monoclinic BaTaB4 (C2/m, no. 12) by ML-r²SCAN -> cohesive energy 6.12 eV/atom
rhombohedral HfMoC2 (R3m, no. 160) by ML-r²SCAN -> cohesive energy 7.40 eV/atom
Ti2WO3 (P-6) by ML-r²SCAN -> cohesive energy 6.65 eV/atom
rhombohedral ThZnAsN (R-3m, no. 166) by ML-r2SCAN+rVV10 -> cohesive energy 5.30 eV/atom